Neural-network predictions for known or invented materials (not first-principles results)

With ML-DFT-r2SCAN, we obtain for a V_Co (q = 0) center in orthorhombic NbCo2B2 [Cmc2_1] (Co-rich conditions) a formation energy E_f of 1.75 eV.